Learned estimates of DFT results

YMo₂Ge₂ (space group #164)
functional: ML-r²SCAN
vibrational Helmholtz energy A_vib at 100 K: 29.8 meV per atom

BaLaGaO₄ (space group #19)
functional: ML-r²SCAN
vibrational Helmholtz energy A_vib at 100 K: 48.8 meV per atom

Ba₃MgSi₂O₈ (space group #15)
functional: ML-r²SCAN
vibrational Helmholtz energy A_vib at 100 K: 67.8 meV per atom

Ca₂ScGaTe₅ (space group #36)
functional: ML-r2SCAN+rVV10
vibrational Helmholtz energy A_vib at 100 K: 15.0 meV per atom

AgSn₄(PO₄)₆ (space group #2)
functional: ML-r²SCAN
vibrational Helmholtz energy A_vib at 100 K: 88.2 meV per atom

TaCrSi (space group #62)
functional: ML-r²SCAN
vibrational Helmholtz energy A_vib at 100 K: 43.7 meV per atom

C6H12SrN8O4 (space group P-1)
functional: ML-r2SCAN+rVV10
vibrational Helmholtz energy A_vib at 100 K: 196.1 meV per atom

InGaSiF₆ (space group #8)
functional: ML-r²SCAN
vibrational Helmholtz energy A_vib at 100 K: 46.0 meV per atom

TaFeAs (space group #62)
functional: ML-r²SCAN
vibrational Helmholtz energy A_vib at 100 K: 29.5 meV per atom

Ag₂CeH₄Cl₂ (space group #12)
functional: ML-r2SCAN+rVV10
vibrational Helmholtz energy A_vib at 100 K: 95.6 meV per atom

Ce6HfTh2S18 (space group C2/m)
functional: ML-r2SCAN+rVV10
vibrational Helmholtz energy A_vib at 100 K: 30.1 meV per atom

Fe₃Ni₃MoIr₇ (space group #44)
functional: ML-r²SCAN
vibrational Helmholtz energy A_vib at 100 K: 28.2 meV per atom